Crystal, Symmetry, System, Method, Remark, Result
amorphous SiO2/HfO2 with an oxide layer of 75% Sr and 25% Th, -, -, ML-r2SCAN meta-GGA, a learned potential made the glass; this method failed a lab check; the HfO2 is largely crystalline, Vt shift -0.984 V
interface of β-AlInxGa1−xO3 (x = 0.25) with β-AlInxGa1−xO3 (x = 0.5) on a (010) β-Al0.75Ga1.25O3 substrate, -, -, an ML model of a dielectric-dependent hybrid+SOC, this method failed a lab check, ΔEv (β-AlIn0.25Ga0.75O3 relative to β-AlIn0.5Ga0.5O3) -0.06 eV
Dy5Ni2In, I4/mcm, -, ML-r²SCAN+rVV10, -, modulus of elasticity in shear 19.7 GPa
niobium molybdenum oxide (Nb2Mo4O17), P-1, -, ML-r2SCAN meta-GGA, -, predicted Eg 2.20 eV
NiBC, Aea2, -, "ML-r²SCAN, quasi-harmonic to first order", -, mean linear thermal expansion coefficient at 300 K from r2SCAN 5.5 ×10⁻⁶ K⁻¹
TiCu2Al on H-terminated diamond(001), -, -, ML-r2SCAN meta-GGA, -, interface energy per unit area 1.96 J/m2
Y10Hf9GeOs3, P4/mmm, (001) face, ML-r2SCAN meta-GGA, -, surface energy γ 0.86 J/m2
amorphous As53Ge30Se17, -, -, ML-r²SCAN+rVV10, a learned potential made the glass, mass per unit volume 4.86 g/cc
intermetallic NiRhAu2, Fm-3m, (210) face, ML-r²SCAN+rVV10, -, vacuum work function 4.99 eV
46La2O3-41B2O3-13P2O5 glass (mol%), -, -, ML-r²SCAN+rVV10, a learned potential made the glass, ΔEf -3.22 eV per atom
bismuth magnesium vanadium oxide (BiMg2VO6), Cmcm, (130) face, ML-r2SCAN meta-GGA, -, valence band maximum below the vacuum level 6.26 eV
ordered In0.5Al0.5Sb, R3m, "Al/In site exchange, charge: 0", ML-r²SCAN+rVV10, -, energy required to interchange two atoms on nearby lattice sites -0.11 eV